Neural-network predictions:

Pd2Rh2O7 [Fd-3m] was studied in ML-DFT-r2SCAN (remark: without LO-TO splitting), where its ω_max(Γ) equals 672 cm-1.
Within ML-r2SCAN on a learned potential's paths, interstitial Ge diffusion in ZrSi2-type TiGe2 (path: the easiest) is found to have a migration energy ΔEm of 0.34 eV.
double perovskite Sr2LuTaO6 was studied in ML-DFT-r2SCAN, where its r2SCAN electronic dielectric constant equals 4.11.
Mg2CN2 [P-43m] was studied in ML-DFT-r2SCAN, where its optical dielectric constant equals 3.39.
Within ML-r2SCAN with HSE06 band edges, CuAl2 on SiGe(110) (remark: this method failed a lab check) is found to have a φBn of 0.77 eV.
The (100) surface of Nd5B4C4Se2O3 [Cmce] was studied in ML-r2SCAN+rVV10, where its E_vac − EF equals 4.49 eV.
half-Heusler LiBeAs was studied in ML-DFT-r2SCAN, where its effective mass of holes equals 0.35 m₀.
the interface of In0.25Ga0.75As0.625Sb0.375 with In0.5625Al0.4375As0.5625Sb0.4375, strained to ZnTe (110) was studied in ML-HSE06 + SOC (remark: this method failed a lab check), where its CBO (In0.5625Al0.4375As0.5625Sb0.4375 relative to In0.25Ga0.75As0.625Sb0.375) equals 0.55 eV.
RbZn2AlTe4 [I-4] was studied in ML-r2SCAN+rVV10, where its shear modulus G equals 14.9 GPa.
Within ML-DFT-r2SCAN, Y3Ge5 on a BP (110) substrate is found to have an interface energy E_int of 0.85 J m⁻².
Within ML-r2SCAN+rVV10 with HSE06 band edges, a Pt (100)/InNbO4 (110) stack (remark: this method failed a lab check) is found to have a φBn of 1.92 eV.
Cu4H10C4I3N12 [C2/c] was studied in ML-r2SCAN+rVV10, where its effective mass of holes equals 6.8 m₀.
a-Ge0.4Te0.23Sn0.21S0.16 was studied in ML-r2SCAN+rVV10 (remark: a learned potential made the glass), where its energy of formation from the elements equals -0.05 eV per atom.
The (101) surface of Cd6Ga2Se9 [P-4n2] was studied in ML-DFT-r2SCAN, where its surface formation energy equals 0.39 J m⁻².
Tl2TeSe2 [Pnma] was studied in ML-r2SCAN+D4, where its bulk elastic modulus equals 20.8 GPa.
P-3m1 MgI2(01-11) on Fd-3m Si(100) was studied in ML-r2SCAN+rVV10 with HSE06 band edges, where its VBO (MgI2 relative to Si) equals -1.72 eV.